Estimates, from a fitted model

Columns: ML-estimated thermal conductivity κ [W/(m K)]; ML-estimated tensile modulus [GPa]
MgGeAs<sub>2</sub> (magnesium germanium diarsenide) 8 71
O<sub>7</sub>ScSi<sub>2</sub>Yb 4.9 200
Mg2Ge0.96Si0.04 5.0 103
Ag<sub>5</sub>KSe<sub>3</sub> 0.25 34.7
CoMn<sub>2</sub>Se<sub>4</sub> [#227] 1.6 70
BeP<sub>2</sub>Rb<sub>4</sub> 1.2 18.7
Y0.5Lu0.5ErFe2O6 [Pnma] 3.3 220
CuCo0.53Sn1.47S4 1.0 78